Machine-learning estimates, not calculations

At the estimated hybrid DFT (HSE06) level, the lithium-carbon pair (Li_i–C_O) in cassiterite (SnO2) shows an association energy for Fermi level at the valence band maximum (> 0 is attractive) of -1.64 eV.
At the estimated hybrid DFT (HSE06) level, C on N's site next to Te on N's site in wurtzite GaN (P63mc) shows an association energy for (C_N–Te_N)[2+] formed from C_N[0] + Te_N[2+] (> 0 is attractive) of 1.3 eV.
At the ML-predicted hybrid DFT (HSE06) level, the potassium-beryllium pair (K_Sn–Be_Sn) in α-SnO (P4/nmm) shows an association energy for neutral pair from neutral constituents (> 0 is attractive) of 0.83 eV.
At the ML-predicted hybrid DFT (HSE06) level, the tin-barium pair (Sn_Ga–Ba_Ga) in beta-Ga2O3 shows an association energy for (Ba_Ga–Sn_Ga)[0] formed from Ba_Ga[-] + Sn_Ga[+] (> 0 is attractive) of 0.38 eV.
At the ML-predicted hybrid DFT (HSE06) level, Ba on Zr's site next to interstitial N in HfZrO4 (Pc) (an ordered alloy) shows an association energy for (Ba_Zr–N_i)[3+] formed from Ba_Zr[0] + N_i[3+] (> 0 is attractive) of 1.32 eV.
At the ML-predicted hybrid DFT (HSE06) level, the oxygen-carbon pair (O_Te–C_Te) in ZnTe shows an association energy for neutral pair from neutral constituents (> 0 is attractive) of 0.22 eV.
According to ML-hybrid DFT (HSE06), the manganese-chlorine pair (Mn_Al–Cl_N) in AlN has an association energy for (Cl_N–Mn_Al)[-] formed from Cl_N[0] + Mn_Al[-] (> 0 is attractive) of 0.99 eV.
At the surrogate hybrid DFT (HSE06) level, the nickel-nitrogen pair (Ni_i–N_i) in Si shows an association energy for (N_i–Ni_i)[+] formed from N_i[+] + Ni_i[0] (> 0 is attractive) of 0.76 eV.
According to estimated hybrid DFT (HSE06), the scandium-magnesium pair (Sc_Si–Mg_Si) in beta-Si3N4 (P6_3/m) has an association energy for (Mg_Si–Sc_Si)[2-] formed from Mg_Si[-] + Sc_Si[-] (> 0 is attractive) of -0.28 eV.
At the surrogate hybrid DFT (HSE06) level, the vacancy-tungsten pair (Vac_Al–W_Al) in sapphire (Al2O3) shows an association energy for (W_Al–Vac_Al)[-] formed from W_Al[2+] + Vac_Al[3-] (> 0 is attractive) of 2.99 eV.
At the estimated hybrid DFT (HSE06) level, the phosphorus-oxygen pair (P_Si–O_Ge) in zinc-blende Si0.5Ge0.5 (F-43m) (chemically ordered alloy) shows an association energy for (O_Ge–P_Si)[-] formed from O_Ge[2-] + P_Si[+] (> 0 is attractive) of 1.6 eV.
At the ML-hybrid DFT (HSE06) level, the oxygen-gallium pair (O_i–Ga_Ge) in Ge shows an association energy for Fermi level at the conduction band minimum (> 0 is attractive) of 0.12 eV.
At the ML-predicted hybrid DFT (HSE06) level, K on Ga's site next to W on In's site in InGaZnO4 (P2/m) (an ordered alloy) shows an association energy for neutral pair from neutral constituents (> 0 is attractive) of 4.65 eV.
According to surrogate hybrid DFT (HSE06), the lithium-silver pair (Li_i–Ag_Sc) in C-type Sc2O3 has an association energy for Fermi level in the middle of the gap (> 0 is attractive) of 1.07 eV.
At the ML-estimated hybrid DFT (HSE06) level, the beryllium-arsenic pair (Be_C–As_C) in 4H-SiC shows an association energy for neutral pair from neutral constituents (> 0 is attractive) of 3.06 eV.
At the ML-predicted hybrid DFT (HSE06) level, a substitutional S impurity at the O site paired with a substitutional B impurity at the Zn site in zinc oxide ZnO shows an association energy for Fermi level in the middle of the gap (> 0 is attractive) of 0.39 eV.
According to estimated hybrid DFT (HSE06), the fluorine-chlorine pair (F_i–Cl_i) in GaP has an association energy for (Cl_i–F_i)[0] formed from Cl_i[+] + F_i[-] (> 0 is attractive) of 1.05 eV.
At the surrogate hybrid DFT (HSE06) level, the titanium-beryllium pair (Ti_Hf–Be_Hf) in o-HfO2 (Pca2_1) shows an association energy for (Be_Hf–Ti_Hf)[2-] formed from Be_Hf[2-] + Ti_Hf[0] (> 0 is attractive) of 0.33 eV.
According to ML-hybrid DFT (HSE06), the vacancy-boron pair (Vac_O–B_Zr) in monoclinic ZrO2 (P2_1/c) has an association energy for (B_Zr–Vac_O)[2-] formed from B_Zr[-] + Vac_O[-] (> 0 is attractive) of 0.7 eV.
According to ML-hybrid DFT (HSE06), In on Mg's site next to Sc on Mg's site in MgO (Fm-3m) has an association energy for (In_Mg–Sc_Mg)[-] formed from In_Mg[0] + Sc_Mg[0] + e⁻ (> 0 is attractive) of 0.55 eV.
According to surrogate hybrid DFT (HSE06), the iron-silicon pair (Fe_i–Si_Hf) in HfSiO4 (I4_1/amd) has an association energy for (Si_Hf–Fe_i)[+] formed from Si_Hf[0] + Fe_i[+] (> 0 is attractive) of 1.59 eV.
According to surrogate hybrid DFT (HSE06), the vacancy-iodine pair (Vac_O–I_O) in bixbyite In2O3 (Ia-3) has an association energy for (I_O–Vac_O)[3+] formed from I_O[+] + Vac_O[2+] (> 0 is attractive) of -0.04 eV.
According to surrogate hybrid DFT (HSE06), the sodium-fluorine pair (Na_i–F_O) in C-type Y2O3 has an association energy for (F_O–Na_i)[0] formed from F_O[-] + Na_i[+] (> 0 is attractive) of 0.62 eV.
At the surrogate hybrid DFT (HSE06) level, the oxygen-iron pair (O_i–Fe_B) in h-BN (P6_3/mmc) shows an association energy for (Fe_B–O_i)[+] formed from Fe_B[+] + O_i[0] (> 0 is attractive) of 1.3 eV.